Approximate values from a learned model for real and hypothetical materials (not first-principles results)

Calculations on the Ho0.7Nb0.3O1.8–GaP interface with ML-r2SCAN with hybrid band edges (remark: a learned potential made the glass; this method failed a lab check; 4f levels left out) yield an electron injection barrier of 0.84 eV.

With ML-r2SCAN+rVV10, we obtain for amorphous Ba-doped ZrO2 (7 cation % Ba) (remark: a learned potential made the glass) a formation energy of -3.65 eV/atom.

With ML-r2SCAN+rVV10, we obtain for NdTe (100) grown on V2GaC (0001) (remark: this method failed a lab check) a work of separation (WoS) of 2.24 J/m^2.

With ML-r2SCAN+rVV10 with HSE06 band edges, we obtain for the ZrSiTe/monolayer PdSe2 contact (remark: this method failed a lab check) a Schottky barrier height for electrons of 1.24 eV.

With ML-r2SCAN with HSE06's shift, we obtain for amorphous Si59B28Mg13 oxide (remark: a learned potential made the glass; this method failed a lab check) an estimated Tauc-plot optical bandgap of 7.24 eV.

Calculations on monoclinic KBa2PO3NF in P2_1/c with ML-r2SCAN yield an estimated electronic band gap of 4.17 eV.

Calculations on Sc8SiO3 in Cmmm with ML-r2SCAN yield a compression modulus of 109 GPa.

Calculations on monoclinic Ca2GaMoO6 in P2_1/c with ML-r2SCAN+U yield a G of 87 GPa.